# Estimates from a network trained on simulations for materials that may not exist (not calculations)

According to ML-r2SCAN with HSE06 band edges, the copper dialuminide/6H-SiC(0001) interface (remark: this method failed a lab check) has an n-SBH of 1.2 eV.

At the ML-r2SCAN with HSE06 band edges level, the YAg/c-BN(110) interface (remark: this method failed a lab check) shows an n-SBH of 2.8 eV.

At the ML-r2SCAN with HSE06 band edges level, the Sn<sub>5</sub>Ga<sub>3</sub>/InGaAs<sub>2</sub>(110) interface (remark: this method failed a lab check) shows an n-SBH of 0.0 eV.

At the ML-r2SCAN with HSE06 band edges level, the samarium/gallium arsenide (110) interface (remark: this method failed a lab check; 4f levels left out) shows an n-SBH of 0.5 eV.

According to ML-r2SCAN with HSE06 band edges, the lanthanum monoselenide/H-terminated diamond(111) interface (remark: this method failed a lab check) has an n-SBH of 4.0 eV.

According to ML-r2SCAN with HSE06 band edges, the Er<sub>5</sub>Ga<sub>3</sub>/β-Ga<sub>2</sub>O<sub>3</sub>(001) interface (remark: this method failed a lab check; 4f levels left out) has an n-SBH of -0.2 eV.

According to ML-r2SCAN with HSE06 band edges, the TiRu/germanium(111) interface (remark: this method failed a lab check) has an n-SBH of 0.5 eV.

According to ML-r2SCAN with HSE06 band edges, PtSn2 on Ge(110) (remark: this method failed a lab check) has an n-SBH of 0.7 eV.

According to ML-r2SCAN with HSE06 band edges, the Ag<sub>3</sub>Sn/InGaAs<sub>2</sub>(110) interface (remark: this method failed a lab check) has an n-SBH of 0.1 eV.

At the ML-r2SCAN with HSE06 band edges level, the Ta<sub>3</sub>Sn/gallium nitride (000-1) interface (remark: this method failed a lab check) shows an n-SBH of 0.9 eV.

According to ML-r2SCAN with HSE06 band edges, the Ta<sub>3</sub>B<sub>4</sub>/aluminum nitride (0001) interface (remark: this method failed a lab check) has an n-SBH of 2.8 eV.

At the ML-r2SCAN with HSE06 band edges level, the ScPd<sub>3</sub>/α-Ga<sub>2</sub>O<sub>3</sub>(0001) interface (remark: this method failed a lab check) shows an n-SBH of 0.4 eV.

At the ML-r2SCAN with HSE06 band edges level, the HfW<sub>2</sub>/SiGe(110) interface (remark: this method failed a lab check) shows an n-SBH of 0.5 eV.

According to ML-r2SCAN with HSE06 band edges, the PdCu<sub>3</sub>/cadmium telluride (001) interface (remark: this method failed a lab check) has an n-SBH of 0.4 eV.

At the ML-r2SCAN with HSE06 band edges level, the Zr<sub>5</sub>Pb<sub>3</sub>/germanium(111) interface (remark: this method failed a lab check) shows an n-SBH of 0.5 eV.

According to ML-r2SCAN with HSE06 band edges, the ditungsten boride/silicon(001) interface, with As segregation (remark: this method failed a lab check) has an n-SBH of 0.4 eV.

At the ML-r2SCAN with HSE06 band edges level, Ni2In3 on F-terminated diamond(111) (remark: this method failed a lab check) shows an n-SBH of 0.7 eV.

According to ML-r2SCAN with HSE06 band edges, the Pt<sub>7</sub>Cu/α-Ga<sub>2</sub>O<sub>3</sub>(0001) interface (remark: this method failed a lab check) has an n-SBH of 1.7 eV.

At the ML-r2SCAN with HSE06 band edges level, the AuZn/SiGe(110) interface (remark: this method failed a lab check) shows an n-SBH of 0.9 eV.

According to ML-r2SCAN with HSE06 band edges, YRh on CdZnTe2(001) (remark: this method failed a lab check) has an n-SBH of 0.3 eV.

At the ML-r2SCAN with HSE06 band edges level, the vanadium nitride/AlGaN<sub>2</sub>(0001) interface (remark: this method failed a lab check) shows an n-SBH of 1.9 eV.

According to ML-r2SCAN with HSE06 band edges, the Ti<sub>3</sub>Ir/H-terminated diamond(001) interface (remark: this method failed a lab check) has an n-SBH of 4.5 eV.

According to ML-r2SCAN with HSE06 band edges, the Pt<sub>3</sub>Pb/β-Ga<sub>2</sub>O<sub>3</sub>(001) interface (remark: this method failed a lab check) has an n-SBH of 1.2 eV.

According to ML-r2SCAN with HSE06 band edges, the YIr/cadmium selenide (10-10) interface (remark: this method failed a lab check) has an n-SBH of -0.3 eV.

According to ML-r2SCAN with HSE06 band edges, NbCr2 on 4H-SiC(0001) (remark: this method failed a lab check) has an n-SBH of 1.3 eV.

According to ML-r2SCAN with HSE06 band edges, the ErAu/6H-SiC(000-1) interface (remark: this method failed a lab check; 4f levels left out) has an n-SBH of 1.6 eV.

At the ML-r2SCAN with HSE06 band edges level, the HfGa<sub>3</sub>/gallium antimonide (001) interface (remark: this method failed a lab check) shows an n-SBH of 0.4 eV.

According to ML-r2SCAN with HSE06 band edges, the TiCu/4H-SiC(000-1) interface (remark: this method failed a lab check) has an n-SBH of 1.0 eV.

According to ML-r2SCAN with HSE06 band edges, the ditungsten boride/Ga<sub>2</sub>AsSb(001) interface (remark: this method failed a lab check) has an n-SBH of 0.1 eV.

At the ML-r2SCAN with HSE06 band edges level, the TiZn<sub>2</sub>/AlGaN<sub>2</sub>(000-1) interface (remark: this method failed a lab check) shows an n-SBH of 1.7 eV.

According to ML-r2SCAN with HSE06 band edges, the VNi<sub>2</sub>/InGaAs<sub>2</sub>(001) interface (remark: this method failed a lab check) has an n-SBH of 0.0 eV.

According to ML-r2SCAN with HSE06 band edges, the YIr<sub>2</sub>/aluminum phosphide (001) interface (remark: this method failed a lab check) has an n-SBH of 0.5 eV.